These notes report only estimates from a machine-learned model of what the named methods would give, not calculations or measurements. Some random noise has been added.

In the case of an overlayer of TiAl(101) on Pd-ended PdCoO2(0001) (delafossite structure) with 8.8 atoms of C per square nanometre at the buried interface (remark: not checked against measurements), the relaxed work of separation from ML-r2SCAN is about 3.6 J/m².
The value we adopt for the ML-r2SCAN film-substrate work of separation (including relaxation, with the impurity remaining on the surface where it is more stable) of Al-ended Ti2AlN(0001) (211 MAX structure) covered first with an amount of Cl equivalent to 0.57 ML and then with Cd(0001) (remark: not checked against measurements) is about 0.06 J/m2.
For a system consisting of the Ir(111)/Al-ended Ti3AlC2(0001) (312 MAX structure) interface with C at a coverage of 0.89 ML (remark: this method has passed no lab check, and failed one on pairs that react), the ML-r2SCAN+rVV10 work of separation after relaxation is about 1.9 J/m2.
The work of adhesion (energy per area to part the interface into relaxed surfaces, leaving the impurity where the energy is lower) that ML-r2SCAN+rVV10 assigns to the Pt(001)/scheelite-type SrMoO4(112) junction incorporating 7.4e14 atoms/cm² of Mg (remark: this method failed a lab check: a work of adhesion's change between two substrates) is 1.3 J/m².
The ML-r2SCAN+rVV10 data give the work of adhesion (energy per area to part the interface into relaxed surfaces, leaving the impurity where the energy is lower) for an interface holding a sheet density of 1.3e15 H atoms per cm² between Au(111) and C40-type TaSi2(11-21) (remark: this method has passed no lab check, and failed one on pairs that react) as 1.3 J/m2.
Method: ML-r2SCAN+rVV10; property: relaxed separation energy per unit area; structure: the W(110)/TiSi-ended Mn5Si3-type Ti5Si3(10-11) junction incorporating 4.9 atoms of Al per square nanometre (remark: this method has passed no lab check, and failed one on pairs that react); value: about 3.80 J/m².
Property: work of separation; system: Al(111) bonded to AlF3(01-12) (rhombohedral trifluoride structure) with 6.9 H atoms per square nanometre in between (remark: not checked against measurements); ML-r2SCAN value: about 0.75 J/m².
For the separation energy per unit area (after relaxation, impurity kept on the side that minimizes the energy) of the Bi(0001)-on-AlN(10-10) (wurtzite structure) interface carrying a sheet density of 8.3e14 N atoms per cm² (remark: not checked against measurements), ML-r2SCAN yields 0.1 J/m2.
Note that the ML-r2SCAN interfacial work of separation (both surfaces relaxed, impurity retained by the one that binds it more strongly) for the Ru(0001)/δ-MoN-type MoN(10-10) boundary decorated with N at a coverage of 1/4 ML (remark: not checked against measurements) is 1.2 J/m2.
The short answer is that the ML-r2SCAN+rVV10 work of separation for Nb(110) on S-ended Ti2SC(0001) (211 MAX structure) with S at a coverage of 0.67 ML between them (remark: this method has passed no lab check, and failed one on pairs that react) is 0.5 J/m2.
Question: For the Ir(001)/ReO3(110) (rhenium trioxide structure) interface after the addition of an amount of F equivalent to 0.88 ML (remark: not checked against measurements), what is the relaxed work of separation (impurity left on the energetically preferred surface) in ML-r2SCAN? Answer: 0.49 J/m².
Question: For the Tl(0001)/Pd2Si(0001) (Fe2P structure) stack with 4.2 atoms of B per square nanometre between the layers (remark: this method has passed no lab check, and failed one on pairs that react), what is the work of separation (relaxed separated slabs minus the joined interface, per unit area, with the impurity on its preferred side) in ML-r2SCAN+rVV10? Answer: 1.62 J/m².
Within ML-r2SCAN+rVV10, the work of separation (relaxed separated slabs minus the joined interface, per unit area, with the impurity on its preferred side) for Pd(001) on rock salt-type CaO(001) with 0.25 ML of B between them (remark: this method failed a lab check: a work of adhesion's change between two substrates) comes to about 1.5 J/m2.
The relaxed work of separation (impurity left on the energetically preferred surface) for In(101) on NiSi2(110) (fluorite structure) with 8.8e14 atoms/cm² of F where the two meet (remark: not checked against measurements), according to ML-r2SCAN, is about 0.8 J/m2.
